Estimates, from a fitted model

# ML-estimated enthalpy of formation from the elements [eV/atom]; ML-estimated volume per atom [Å³/atom]
Ca6HfS11, -1.9 22.8
TaI3 (P21/m), -0.55 33.9
FeVO(PO4), -2.4 11.19
CeV2 (P63/mmc), 0.02 19.45
BrSSc, -2.1 25.3
cesium acetylide, -0.02 34.1
Cs3Fe5F18, -2.7 16.03
ErSI, -2.0 32.1
Ba0.43Sr0.57F2, -4.2 17.72
Na2Sb, -0.48 29.3
indium(III) chloride, -1.4 26.5
Ce3SbSe2Cl2O4, -2.7 20.0
ZrTa, -0.04 20.5
Ca5S3, -1.8 26.7
SrZr5O11, -3.8 12.44
selenium tetrafluoride (P212121), -1.7 15.61
mercury(II) arsenide, 0.06 25.1
FeAg2GeSe4, -0.29 24.2
HfAl1.17Zn1.83, -0.42 16.52
sodium hexafluoroplatinate, -2.3 12.99
Na6Zr2O7, -2.6 13.67
La2MoMgO6 (P21/c), -3.1 12.58
Cs2Zr6O13, -3.5 15.38
SmMn2, -0.07 18.82
Ta0.9Nb0.1P0.83, -0.9 15.81
manganese diphosphide, -0.46 13.29
ZrSe (P21/c), -1.5 20.1
Cs2K6Mg3PtBr16, -1.8 33.4
KC3N3, 0.10 17.88
NbAl1.5Cu0.5, -0.46 15.31
V3Fe, -0.14 12.88
K2Al2SnF12, -3.4 13.67